Every entry in this file is a machine-learned estimate of what the listed functional would return, not a calculated or measured result. Some random noise has been added.

The estimated r²SCAN value of the dopant segregation energy (positive if the dopant prefers the semiconductor interior to every interface site) for Nb3Sn on Si(100) with the F_i defect at the interface (remark: an idealized interface) is about -1.8 eV.
Our estimated r²SCAN estimate of the bulk-to-interface segregation energy for one Nb atom in an interstitial position at the interface of ScSn2 (relaxed from COD 2003934) on Si(110) (remark: an idealized interface) is -1.52 eV.
At the estimated r²SCAN level, the minimum segregation energy (interface minus semiconductor interior, at the most favourable site) for the Sb_Si substitutional defect placed at the HfSi-on-SiGe(100) interface (remark: an idealized interface) is -0.8 eV.
If estimated r²SCAN is used for the Ru interstitial at the interface between amorphous La0.6Al0.4O1.5 and Ge(100) (remark: an idealized interface; a learned potential made the glass), the resulting interface segregation energy is -0.2 eV.
At the estimated r²SCAN level, the best-site segregation energy (interface minus semiconductor interior) for one Pd atom in an interstitial position in the interfacial region of amorphous Ba0.8La0.2O1.1/Si(100) (remark: an idealized interface; a learned potential made the glass) is -0.3 eV.
